Predictions of a model fitted to DFT for real and hypothetical materials (not calculations):

With ML-DFT-r2SCAN, we obtain for the (101) facet of NiPdSi (space group Pnma) a surface energy σ of 1.68 J m-2. With ML-r2SCAN with HSE06 band edges, we obtain for the point defect V_O in Li7O2Cl3 (space group I4/mmm) (at the chemical potential limit most favorable to the defect) (remark: further charges may be stable) a defect formation enthalpy with the Fermi energy at midgap of 0.25 eV. With ML-r2SCAN+rVV10, we obtain for amorphous S35Sb41Se24 (remark: a learned potential made the glass) a Young modulus of 19.5 GPa. With ML-DFT-r2SCAN, we obtain for MgGa15Sn4 (space group P-3m1) an estimated E_g of 0.00 eV.